According to ML-r2SCAN, Cu2Pt8Cr (C2/m) has a plasma energy ħω_p of 2.8 eV.